Within ML-r2SCAN, amorphous Hf28Si38Te34 (remark: a learned potential made the glass) is found to have a total dielectric constant (electronic + ionic) of 18.0.
amorphous Se73La27 oxide was studied in ML-r2SCAN (remark: a learned potential made the glass), where its total dielectric constant (electronic + ionic) equals 11.2.
Within ML-r2SCAN, amorphous Al2O3-ZrO2-HfO2 (44.9 mol% ZrO2 and 10.1 mol% HfO2, balance Al2O3) (remark: a learned potential made the glass) is found to have a total dielectric constant (electronic + ionic) of 14.0.
amorphous TiO2-Bi2O3-La2O3-HfO2 (20.7 mol% Bi2O3, 17.2 mol% La2O3 and 16.6 mol% HfO2, balance TiO2) was studied in ML-r2SCAN (remark: a learned potential made the glass), where its total dielectric constant (electronic + ionic) equals 25.5.
Within ML-r2SCAN, amorphous ZnO-SnO2-HfO2-In2O3 (30.9 mol% SnO2, 20.2 mol% HfO2 and 6.4 mol% In2O3, balance ZnO) (remark: a learned potential made the glass) is found to have a total dielectric constant (electronic + ionic) of 15.8.
amorphous Al51Si28Sc21 oxynitride with 30% N was studied in ML-r2SCAN (remark: a learned potential made the glass), where its total dielectric constant (electronic + ionic) equals 10.5.
amorphous Zr85Cu15 oxide was studied in ML-r2SCAN (remark: a learned potential made the glass), where its total dielectric constant (electronic + ionic) equals 23.4.
Within ML-r2SCAN, amorphous Si66C34 at 2.604 g/cm³ (remark: a learned potential made the glass) is found to have a total dielectric constant (electronic + ionic) of 16.7.
amorphous La0.4Sr0.34Hf0.26OxNy (N/(N+O) = 0.29) was studied in ML-r2SCAN (remark: a learned potential made the glass), where its total dielectric constant (electronic + ionic) equals 20.0.
Within ML-r2SCAN, amorphous La0.6Zr0.4OxNy (N/(N+O) = 0.47) (remark: a learned potential made the glass) is found to have a total dielectric constant (electronic + ionic) of 27.9.
Within ML-r2SCAN, amorphous Al50Fe50 oxynitride with 50% N (remark: a learned potential made the glass) is found to have a total dielectric constant (electronic + ionic) of 13.3.
Within ML-r2SCAN, amorphous HfO2-La2O3-Al2O3-SiO2 (19.5 mol% La2O3, 18.8 mol% SiO2 and 14.8 mol% Al2O3, balance HfO2) (remark: a learned potential made the glass) is found to have a total dielectric constant (electronic + ionic) of 16.1.